Surrogate-model predictions

Task: estimate the ML-r2SCAN result for the -2 state of C_i in ZrSiO4 (space group I41/amd) (zircon-type).
Answer: migration enthalpy 1.33 eV

Q: What does ML-predicted HSE06 give for Co_i(+1) in zinc-blende ZnSe?
A: The long-range migration barrier is 0.43 eV.